Estimates, from a fitted model

compound | ML-estimated bulk modulus K [GPa]
Cs3W2BrO7 = 22.7
Ba2ZnBr6 = 24.8
SiCl3 = 7.1
YIn4P12 = 65
Ba0.42Ni4Sb3.49Sn8.51 = 83
As2SiS7 = 12.1
CaGe3O = 70
Rb0.96K0.04H = 10.5